# Properties predicted by machine learning for real and hypothetical materials

ML-r2SCAN+U+rVV10 run on AgFeSi2O6 in C2/c, no. 15 finished: energy of formation = -2.28 eV/atom
ML-HSE06 + SOC run on interface of ZnxMg1−xSe (x = 0.25) with InxGa1−xAs (x = 0.75), strained to InP (110) (remark: this method failed a lab check) finished: hole barrier from the first layer into the second = -1.70 eV
ML-r2SCAN+rVV10 with HSE06 band edges run on 1L WS2 contacted by NiSi2(111) (remark: this method failed a lab check) finished: electron barrier = 0.75 eV
ML-r2SCAN+rVV10 with HSE06 band edges run on ordered Mg0.8Zn0.2S in I-4m2, no. 119, Mg vacancy, in the growth that favours it most (remark: further charges may be stable) finished: formation energy with Fermi level in mid gap = 1.89 eV